Machine-learning estimates, not calculations

1. monoclinic ZrO2, In on Zr's site next to La on Zr's site: ML-HSE06 (remark: shallow levels aren't counted) location of ε(+1/0) above the valence band edge 0.41 eV
2. θ-Al2O3, Ti_Al substitutional defect and the Mg-on-Al substitution side by side: estimated HSE06 (remark: shallow levels aren't counted) E(-1/-2) − E_VBM 6.31 eV
3. ferroelectric orthorhombic HfO2, complex of Ti occupying one Hf site and a single Li interstitial at nearest-neighbour separation: ML-predicted HSE06 (remark: shallow levels aren't counted) thermodynamic +1/0 level above the valence band 3.44 eV